# Neural-network predictions for materials that may not exist (not simulated directly)

1. K5AgAs2 in R-3m: ML-r²SCAN+rVV10 predicted minimum direct energy gap 1.1 eV
2. H11C15S6Br3N2 in P2_1/c: ML-r²SCAN+rVV10 predicted minimum direct energy gap 2.1 eV
3. C18H17Hg2YO5 in P1: ML-DFT-HSE06 predicted minimum direct energy gap 3.8 eV
4. CsY4Ti2V3O18 in P-1: ML-DFT-HSE06 predicted minimum direct energy gap 4.6 eV
5. Cd6In6Te5Se10 in C2: ML-r²SCAN+rVV10 predicted minimum direct energy gap 1.1 eV
6. SrCdSb in C2/m: ML-DFT-r2SCAN predicted minimum direct energy gap 0.7 eV
7. Rb5YHg2PbO8 in Imm2: ML-DFT-HSE06 predicted minimum direct energy gap 2.6 eV
8. Fr3MoH8 in I-42m: ML-DFT-r2SCAN predicted minimum direct energy gap 1.9 eV
9. SrPb7Mn6Cr2O23 in P1: ML-r²SCAN+U predicted minimum direct energy gap 0.8 eV
10. Ga2OSe2 in I4_1md: ML-r²SCAN+rVV10 predicted minimum direct energy gap 2.2 eV
11. Sb2O2S in P-3m1: ML-GW (G0W0 from r²SCAN) predicted minimum direct energy gap 2.7 eV
12. Ca3Mg2O5 in Immm: ML-DFT-HSE06 predicted minimum direct energy gap 5.4 eV